Estimated by a model fitted to DFT

α-Al2O3 in R-3c, complex of a Co atom at an interstitial site and an extra, interstitial N atom by ML-predicted HSE06 → binding energy at E_F = the valence band's top -1.99 eV
BN in F-43m, one Hf atom in place of a host B atom as a nearest neighbour of Si at a site normally held by N by ML-predicted HSE06 → pair binding energy at total charge +3 -0.06 eV
4H-SiC, fluorine atom occupying a carbon site next to platinum on the silicon site by ML-predicted HSE06 → complex binding energy, F_C(+3) + Pt_Si(0) → F_C–Pt_Si(+3) 1.39 eV
m-HfO2, Ba replacing a Hf atom next to a vacancy on the Hf site by ML-HSE06 → neutral complex dissociation energy 2.66 eV